None of the values below was calculated or measured; each is a machine-learned estimate of what the named method would yield. Some random noise has been added.

For scandium incorporated on the germanium sublattice neighboring nitrogen at an interstitial site (Sc_Ge–N_i) in zinc-blende Si0.5Ge0.5 (an ordered alloy), the binding energy (positive if they attract) (between neutral defects) expected from ML-HSE06 is 2.3 eV.
Applied to an interstitial molybdenum atom held at a dopant-vacancy complex of composition B3V in Si, ML-HSE06 gives the capture energy (drop in energy on adding one neutral interstitial to the neutral cluster) as 3.8 eV.
Checked the ML-HSE06 interstitial trapping energy (energy before capture minus energy after, neutral charge states throughout) for the complex formed when interstitial niobium joins a dopant-vacancy complex of composition CV in diamond-cubic germanium and got 4.66 eV.
The short answer is that the ML-HSE06 binding energy of the added interstitial for diamond cubic Si containing an interstitial scandium atom attached to the vacancy-dopant cluster SV (remark: all defects neutral) is 3.3 eV.
As for a monovacancy with one Bi and one Al substituted in its first shell in diamond cubic Si (remark: all defects neutral), the total cluster binding energy with ML-HSE06 comes out at about 3.6 eV.
For the (Ru_{i}–C_{Si}) defect complex in silicon (Si), the binding energy of the complex (neutral pair from neutral constituents, positive means attraction) expected from ML-HSE06 is 0.6 eV.
For a vacancy whose nearest neighbours include three Se and one Be in diamond cubic Si (Fd-3m), the ML-HSE06 total complex binding energy (summed formation energies of the neutral constituents minus that of the neutral cluster) is 9.4 eV.
For reference, the ML-HSE06 overall binding energy for a vacancy decorated with three In and one Mg on adjacent substitutional sites in α-Ge (remark: all defects neutral) is about 4.2 eV.
